Rough figures, taken from calculations and perturbed at random.

For reference, the approximate r2SCAN+rVV10 unrelaxed interfacial cleavage energy for 1L-InSe supported on TiN (100) is 0.67 J m⁻².
Question: For 1L-Bi₂Te₃ supported on W (100) (remark: the sheet didn't stay whole), what is the unrelaxed interfacial cleavage energy in approximate r2SCAN+rVV10? Answer: 4.29 J m⁻².
For the work of separation with slabs frozen at the interface geometry of crystalline TaZr on top of a-HfSiO₄, with 7 interfacial O atoms per nm² (remark: a learned potential made the glass), approximate DFT-r2SCAN yields 2.43 J m⁻².
Within the approximate DFT-r2SCAN approximation, the work of separation with slabs frozen at the interface geometry for crystalline AlNb on top of a-Al₂O₃, with 4.5 interfacial O atoms per nm² (remark: a learned potential made the glass) takes the value about 2.2 J m⁻².
Next is 1L-SnSe supported on Ti (101̄0) (remark: the sheet didn't stay whole), where approximate r2SCAN+rVV10 puts the unrelaxed interfacial cleavage energy at 3.23 J m⁻².
According to approximate DFT-r2SCAN, the work of separation with slabs frozen at the interface geometry for crystalline HfAlN2 on amorphous HfO2 (remark: a learned potential made the glass) equals about 3.37 J m⁻².
According to approximate DFT-r2SCAN, the work of separation with slabs frozen at the interface geometry for crystalline HfAlC₂ on top of a-Al₂O₃, with 2 interfacial O atoms per nm² (remark: a learned potential made the glass) equals about 3.13 J m⁻².
The approximate DFT-r2SCAN functional places the work of separation with slabs frozen at the interface geometry for OsRu on top of a-SiO₂ (remark: a learned potential made the glass) at about 0.71 J m⁻².
System: FeRu on top of a-ZrO₂ (remark: a learned potential made the glass); functional: approximate DFT-r2SCAN; work of separation with slabs frozen at the interface geometry: about 2.79 J m⁻².
Method: approximate DFT-r2SCAN; property: work of separation with slabs frozen at the interface geometry; structure: crystalline WZrC₂ on top of a-Al₂O₃, with 7 interfacial O atoms per nm² (remark: a learned potential made the glass); value: about 2.41 J m⁻².
Our approximate DFT-r2SCAN estimate of the work of separation with slabs frozen at the interface geometry for crystalline Rh on amorphous HfO2 (remark: a learned potential made the glass) is about 1.43 J m⁻².
The value we adopt for the approximate DFT-r2SCAN work of separation with slabs frozen at the interface geometry of crystalline AuTc on top of a-ZrO₂, with 7 interfacial O atoms per nm² (remark: a learned potential made the glass) is 2.67 J m⁻².
The approximate r2SCAN+rVV10 number for the unrelaxed interfacial cleavage energy of 1L-Bi₂Se₃ supported on RuO₂ (110) is 0.5 J m⁻².
For monolayer GaSe on Td-MoTe2, the unrelaxed interfacial cleavage energy expected from approximate r2SCAN+rVV10 is about 0.56 J m⁻².
